Output of a DFT surrogate for materials that may not exist.

Within ML-r²SCAN+rVV10, ML HfS2 in contact with NiTe2 is found to have a Wad (unrelaxed) of 0.28 J/m².

Within ML-r²SCAN+rVV10, monolayer MoS2 on Rh(100) is found to have a Wad (unrelaxed) of 1.91 J/m².